formula; symmetry; system; theory; ionization potential [eV]
tin telluride; #36; (130) slab, from the bulk band edges; ML-r²SCAN+rVV10; 4.55
C5H13NO; #14; (111) slab, from the bulk band edges; ML-HSE06; 6.48
Ca2ZrO4; Fddd; (100) surface, from the bulk band edges; ML-HSE06; 6.24
EuBi2Te2S8; Cm; (20-1) surface, from the bulk band edges; ML-r²SCAN+rVV10; 4.54
silver metagermanate; #19; (011) slab, from the bulk band edges; ML-HSE06; 6.16
K2RbLaF6; R-3m; (01-12) surface, from the bulk band edges; ML-r2SCAN; 6.77
Ra4YSbO8; #2; (01-4) slab, from the bulk band edges; ML-r2SCAN; 3.99
Zn2TeSe; #156; (11-20) slab, from the bulk band edges; ML-r²SCAN+rVV10; 5.26
Ca2MoO4; #61; (100) slab, from the bulk band edges; ML-r²SCAN+U; 4.13
cotunnite-type barium hydride; -; (101) slab, from the bulk band edges; ML-r2SCAN; 4.55
LaBiOSe2; #129; (001) slab, from the bulk band edges; ML-HSE06; 5.61
SrCo2(AsO4)2; #148; (01-15) slab, from the bulk band edges; ML-HSE06; 7.57
Ag4As3Se4; #2; (100) slab, from the bulk band edges; ML-HSE06; 5.51
MnInTaO6; P42nm; (110) surface, from the bulk band edges; ML-HSE06; 8.30
strontium magnesium tantalate; #164; (01-12) slab, from the bulk band edges; ML-HSE06; 6.65
Rb2V(SO4)2·6H2O; #14; (100) slab, from the bulk band edges; ML-HSE06; 6.21